Neural-network predictions for materials that may not exist (not calculations).

* Li5Mo3O12 [P-1, no. 2]: ML-r2SCAN+U estimated VBM–CBM gap 1.65 eV
* PbZr0.25Ti0.75O3/K0.5Ag0.5Ta0.75Sb0.25O3 on KNbO3(001): an ML model of a dielectric-dependent hybrid+SOC (remark: this method failed a lab check) valence band discontinuity ΔEv (positive if higher in PbZr0.25Ti0.75O3) 0.99 eV
* HgMgAsBr [Pna21, no. 33]: ML-r2SCAN estimated VBM–CBM gap 2.01 eV
* Y5Mg18Ga12Sn18As12 [C2/m, no. 12]: ML-r2SCAN E_form -0.45 eV/atom